{"compound": "In0.875Al0.125As0.4375Sb0.5625/In0.125Al0.75Ga0.125As0.1875Sb0.8125 on GaSb(001)", "method": "ML-HSE06+SOC", "remark": "this method failed a lab check", "conduction-band edge of In0.125Al0.75Ga0.125As0.1875Sb0.8125 above that of In0.875Al0.125As0.4375Sb0.5625 [eV]": 0.90}
{"compound": "Zr solute in Ni at 700 K", "method": "ML-DFT (r2SCAN)", "Gibbs free energy of grain boundary segregation [eV]": -1.13}
{"compound": "Ra2InO3Br", "space_group": "P4/nmm, No. 129", "method": "ML-r²SCAN+rVV10", "m_e* [m_e]": 0.31}
{"compound": "NiWO4", "space_group": "P2/c", "system": "(11-1) surface", "method": "ML-DFT (r2SCAN)", "ionization energy [eV]": 7.06}